Estimates for ideal, clean interfaces

[ML-r²SCAN+rVV10] TiSe (10-10) [P63/mmc]/ThNi2 (0001) [P6/mmm] interface: separation work = 2.6 J/m2
[ML-r²SCAN+rVV10] HfSe2 (0001) [P-3m1]/K2HgO2 (001) [I4/mmm] interface: separation work = 0.3 J/m2
[ML-r²SCAN+rVV10] P-3m1 Ti2O(10-10) on P63/mmc MoTe2(0001) (remark: this method failed a lab check: work of separation): separation work = 1.8 J/m2
[ML-r²SCAN+rVV10] P63/mmc K3As(0001) on Pa-3 MgTe2(100): separation work = 0.7 J/m2
[ML-r²SCAN+rVV10] V (110)/Sr-ended SrZrO3 (101) interface (remark: this method failed a lab check: a work of adhesion's change between two substrates): ideal work of separation (W_sep) = 1.7 J/m2
[ML-r²SCAN+rVV10] Pbcn V2C(010) on P42/mnm TiO2(100) (remark: this method failed a lab check: work of separation): separation work = 2.7 J/m2
[ML-r²SCAN+rVV10] P63/m Nb3Te4(10-10) on Pn-3m Cu2O(110) (remark: this method failed a lab check: work of separation): separation work = 1.7 J/m2
[ML-r²SCAN+rVV10] Zr5Te4 (110) [I4/m]/Si3N4 (10-10) [P63/m] interface (remark: this method failed a lab check: work of separation): separation work = 1.9 J/m2